Surrogate-model predictions

According to estimated r²SCAN+rVV10, Fm-3m Pb(100) on Cmcm TaB(111) has a work of separation (WoS) of 1.93 J/m². At the estimated r²SCAN+rVV10 level, the copper diselenide (010)/magnesium antimonate (001) interface (remark: this method failed a lab check: work of separation) shows a work of separation (WoS) of 0.54 J/m². At the estimated r²SCAN+rVV10 level, the Pt3Ge(112)/CoPt(001) interface shows a work of separation (WoS) of 4.21 J/m². At the estimated r²SCAN+rVV10 level, the YNi2(100)/silica(001) (P4_12_12) interface (remark: this method failed a lab check: work of separation) shows a work of separation (WoS) of 4.27 J/m². At the estimated r²SCAN+rVV10 level, the AuSn4(010)/hexagonal niobium nitride (10-10) interface shows a work of separation (WoS) of 1.18 J/m². At the estimated r²SCAN+rVV10 level, the rhombohedral indium monoselenide (0001)/barium trisulfide (100) interface shows a work of separation (WoS) of 0.32 J/m². At the estimated r²SCAN+rVV10 level, the zinc oxide (10-10)/AlInN2(110) [wurtzite (10-10)] interface shows a work of separation (WoS) of 3.15 J/m². At the estimated r²SCAN+rVV10 level, Pm-3m KHgF3(110) on Pnma YScO3(100) shows a work of separation (WoS) of 1.94 J/m². According to estimated r²SCAN+rVV10, the VIr3(111)/SrIn2P2(0001) interface (remark: this method failed a lab check: work of separation) has a work of separation (WoS) of 2.75 J/m². According to estimated r²SCAN+rVV10, the titanium aluminide (001)/arsenic telluride (001) interface (remark: this method failed a lab check: work of separation) has a work of separation (WoS) of 3.52 J/m². According to estimated r²SCAN+rVV10, the Nb4AlC3(0001)/ZrNi3(10-10) interface has a work of separation (WoS) of 4.88 J/m². At the estimated r²SCAN+rVV10 level, Im-3m Nb(110) on Ia-3 Lu2O3(110) (remark: this method failed a lab check: work of separation) shows a work of separation (WoS) of 1.81 J/m².